At the ML-r²SCAN with HSE06 band edges level, Si(111) contacted by TiRh3 (remark: this method failed a lab check) shows an electron barrier height of 0.62 eV. At the ML-r²SCAN+U+rVV10 level, F6HfK2(0001) surface (P-3m1, no. 164) shows a surface energy γ of 0.31 J m-2. According to ML-r2SCAN, CuNdO6Ti (Cmmm, no. 65) has an incompressibility of 177 GPa. According to ML-r²SCAN+rVV10, BiInSe3 (P61, no. 169) has a rigidity modulus of 14.2 GPa. According to ML-HSE06 + SOC, the In0.3125Al0.6875As–AlP heterointerface on Al0.9375Ga0.0625P(001) (remark: this method failed a lab check) has a valence band offset (In0.3125Al0.6875As relative to AlP) of 1.06 eV. According to ML-r²SCAN+rVV10 with HSE06 band edges, Fm-3m Au(111) on Fddd RuGa2(111), fit 2 (remark: this method failed a lab check) has an electron barrier height of 0.90 eV. According to ML-r²SCAN+rVV10, I4/mmm NbPd3(112) on Fm-3m CoSi2(111) (remark: this method failed a lab check) has a work of separation of 3.76 J m-2. At the ML model of a dielectric-dependent hybrid + SOC level, the PbSnO3–CaZrO3 heterointerface on PrScO3(001) (remark: this method failed a lab check) shows a valence band offset (PbSnO3 relative to CaZrO3) of 0.95 eV. At the ML-r2SCAN level, CuPd4Sc (C2/m, no. 12) shows an estimated band gap E_g of 0.00 eV. According to ML-r2SCAN, B2Cr2Mg7N12Ta2 (P-1, no. 2) has an electronic dielectric constant of 7.57. At the ML-r²SCAN+rVV10 level, glassy Ge56S14Te30 (remark: a learned potential made the glass) shows a formation energy E_f of 0.03 eV/atom. At the ML-r2SCAN level, Cl7Cs2I5Sc2Sn(001) surface (Cm, no. 8) shows a surface energy γ of 0.06 J m-2.